Estimates for ideal, clean interfaces

* Re(0001)/Te(10-10) junction: estimated r²SCAN+rVV10 (remark: this method failed a lab check: work of separation) work of separation 2.55 J m-2
* InGaAs2(100) [zincblende (110)]/AlWO4(20-1) junction: estimated r²SCAN+rVV10 work of separation 0.47 J m-2
* ThCl4(101)/AgInSe2(110) junction: estimated r²SCAN+rVV10 work of separation 0.34 J m-2
* Ta2N(0001)/TaB2(0001) junction: estimated r²SCAN+rVV10 work of separation 7.87 J m-2
* Ti3Se4(10-10)/ferroelectric orthorhombic ZrO2(110) junction: estimated r²SCAN+rVV10 (remark: this method failed a lab check: work of separation) work of separation 1.87 J m-2
* Pm-3m RbGeI3(100) on F-43m InAs(100): estimated r²SCAN+rVV10 work of separation 0.79 J m-2
* KF(100)/MgGeAs2(001) junction: estimated r²SCAN+rVV10 work of separation 0.19 J m-2
* CoAl(110) on MgTiO3(0001) (ilmenite structure): estimated r²SCAN+rVV10 (remark: this method failed a lab check: a work of adhesion's change between two substrates) work of separation 0.76 J m-2
* P63/mcm Zr5Si3(0001) on Pm-3m MgAg(111): estimated r²SCAN+rVV10 work of separation 3.01 J m-2
* RuAl(110) on an AlF3(10−10) substrate: estimated r²SCAN+rVV10 (remark: this method failed a lab check: a work of adhesion's change between two substrates) work of separation 0.98 J m-2
* Pnma ZrPtGe(100) on Fm-3m LuS(100): estimated r²SCAN+rVV10 work of separation 2.11 J m-2
* Fe(110)/CuGaO2(11-20) junction: estimated r²SCAN+rVV10 (remark: this method failed a lab check: work of separation) work of separation 1.87 J m-2
* Mo(110) on an IrSi(011) substrate: estimated r²SCAN+rVV10 (remark: this method has passed no lab check, and failed one on pairs that react) work of separation 4.19 J m-2
* Al(110)/RbErS2(10-11) junction: estimated r²SCAN+rVV10 (remark: this method failed a lab check: work of separation) work of separation 0.67 J m-2
* Zn(0001) on a zinc blende-structured SiC(110) substrate: estimated r²SCAN+rVV10 (remark: this method failed its lab check) work of separation 1.94 J m-2
* SnSe2(0001)/Ga3PO7(11-20) junction: estimated r²SCAN+rVV10 work of separation 0.4 J m-2
* Ce(111) on a CoO-terminated PtCoO2(01−11) substrate: estimated r²SCAN+rVV10 (remark: this method has passed no lab check, and failed one on pairs that react) work of separation 4.05 J m-2
* HfC(100)/Ti2C(100) junction: estimated r²SCAN+rVV10 work of separation 2.44 J m-2
* Rb2TeCl6(100)/RbSmS2(0001) junction: estimated r²SCAN+rVV10 work of separation 0.47 J m-2
* NdPt2(110)/Si3Ge(112) [diamond structure (110)] junction: estimated r²SCAN+rVV10 (remark: this method failed a lab check: work of separation) work of separation 3.26 J m-2
* P6222 TaGe2(10-10) on P-1 Te3SeO8(001): estimated r²SCAN+rVV10 (remark: this method failed a lab check: work of separation) work of separation 1.3 J m-2
* P-3m1 TiTe2(0001) on P63/mmc V2GaC(0001): estimated r²SCAN+rVV10 work of separation 2.12 J m-2
* ZrB12(111)/HfTe2(0001) junction: estimated r²SCAN+rVV10 work of separation 0.47 J m-2
* Zr(10-11)/Nb(100) junction: estimated r²SCAN+rVV10 work of separation 3.87 J m-2